Estimated by a model fitted to DFT

{"formula": "Mo3Si (110) on Ca3SiO (001)", "xc": "estimated r²SCAN+rVV10", "remark": "this method failed a lab check: work of separation", "work of separation [J/m²]": 2.3}
{"formula": "Mo2B (101) on tetragonal GeO2 (100)", "xc": "estimated r²SCAN+rVV10", "remark": "this method failed a lab check: work of separation", "work of separation [J/m²]": 2.5}
{"formula": "Sn (100) on Li2S (110)", "xc": "estimated r²SCAN+rVV10", "remark": "this method failed a lab check: work of separation", "work of separation [J/m²]": 0.5}
{"formula": "Ti4O5 (101) on CaF2 (111)", "xc": "estimated r²SCAN+rVV10", "remark": "this method failed a lab check: work of separation", "work of separation [J/m²]": 1.3}
{"formula": "LaYO3 (100) on Pb2ZrTiO6 (100) [perovskite (110)]", "xc": "estimated r²SCAN+rVV10", "work of separation [J/m²]": 2.5}
{"formula": "I4/mmm TiGa3(001) on C2/m NbTe2(20-1)", "xc": "estimated r²SCAN+rVV10", "work of separation [J/m²]": 1.3}
{"formula": "Gd2BiO2 (001) on Nd2O2Se (01-11)", "xc": "estimated r²SCAN+rVV10", "remark": "this method failed a lab check: work of separation", "work of separation [J/m²]": 1.6}
{"formula": "Na (110)/RuO2 (101)", "xc": "estimated r²SCAN+rVV10", "remark": "this method has passed no lab check, and failed one on pairs that react", "work of separation [J/m²]": 1.9}
{"formula": "Li (100) on RuSi (110)", "xc": "estimated r²SCAN+rVV10", "remark": "this method failed a lab check: work of separation", "work of separation [J/m²]": 2.6}
{"formula": "Pnma Ru2Si(001) on I4/mcm Zr2Si(101)", "xc": "estimated r²SCAN+rVV10", "work of separation [J/m²]": 4.3}
{"formula": "IrP3 (100) on LiOH (001)", "xc": "estimated r²SCAN+rVV10", "work of separation [J/m²]": 0.2}
{"formula": "Fm-3m SrO(100) on I4/mmm Bi2O2Se(101)", "xc": "estimated r²SCAN+rVV10", "work of separation [J/m²]": 0.5}
{"formula": "Ge2ON2 (110) on polar orthorhombic ZrO2 (210)", "xc": "estimated r²SCAN+rVV10", "work of separation [J/m²]": 2.1}
{"formula": "VP (10-10) on NiMnSb (100)", "xc": "estimated r²SCAN+rVV10", "work of separation [J/m²]": 2.7}
{"formula": "Cu (111) on PdF4 (100)", "xc": "estimated r²SCAN+rVV10", "remark": "this method failed a lab check: work of separation", "work of separation [J/m²]": 3.5}
{"formula": "Y3Ge4 (001) on Ti5Te4 (100)", "xc": "estimated r²SCAN+rVV10", "work of separation [J/m²]": 0.7}
{"formula": "NiSi (001) on FePd (101)", "xc": "estimated r²SCAN+rVV10", "work of separation [J/m²]": 3.3}
{"formula": "P-6m2 ZrTe(10-11) on P63/mmc Pt2Si3(0001)", "xc": "estimated r²SCAN+rVV10", "work of separation [J/m²]": 2.6}
{"formula": "Ru (0001) on MgMoO4 (110)", "xc": "estimated r²SCAN+rVV10", "remark": "this method failed a lab check: work of separation", "work of separation [J/m²]": 0.9}
{"formula": "NbSi2 (10-10) on YAg (100)", "xc": "estimated r²SCAN+rVV10", "work of separation [J/m²]": 3.4}
{"formula": "TaNi3 (001) on ScGe (001)", "xc": "estimated r²SCAN+rVV10", "work of separation [J/m²]": 3.3}
{"formula": "YAlO3 (001) on cubic ZnS (110)", "xc": "estimated r²SCAN+rVV10", "work of separation [J/m²]": 1.5}
{"formula": "ZrS (001) on Ca2Nb2O7 (110)", "xc": "estimated r²SCAN+rVV10", "remark": "this method failed a lab check: work of separation", "work of separation [J/m²]": 0.8}
{"formula": "PdCoO2 (0001) on HfS2 (0001)", "xc": "estimated r²SCAN+rVV10", "remark": "this method failed a lab check: work of separation", "work of separation [J/m²]": 2.2}
{"formula": "YCu5 (0001) on NaAlF4 (010)", "xc": "estimated r²SCAN+rVV10", "remark": "this method failed a lab check: work of separation", "work of separation [J/m²]": 0.4}
{"formula": "ZrMo2 (110) on LuIr2 (100)", "xc": "estimated r²SCAN+rVV10", "work of separation [J/m²]": 4.7}
{"formula": "NbB2 (0001) on Pd2Si (10-10)", "xc": "estimated r²SCAN+rVV10", "work of separation [J/m²]": 4.4}
{"formula": "HoRh (110) on CaWO4 (101)", "xc": "estimated r²SCAN+rVV10", "remark": "this method failed a lab check: work of separation", "work of separation [J/m²]": 1.3}
{"formula": "YGe3 (021) on AgBr (110)", "xc": "estimated r²SCAN+rVV10", "remark": "this method failed a lab check: work of separation", "work of separation [J/m²]": 1.2}
{"formula": "hexagonal Si3N4 (10-10) on K2Te (111)", "xc": "estimated r²SCAN+rVV10", "work of separation [J/m²]": 1.3}
{"formula": "NdS (100) on Ti3AlC2 (0001)", "xc": "estimated r²SCAN+rVV10", "work of separation [J/m²]": 2.1}
{"formula": "Pnma PbCl2(100) on F-43m CdTe(100)", "xc": "estimated r²SCAN+rVV10", "work of separation [J/m²]": 0.4}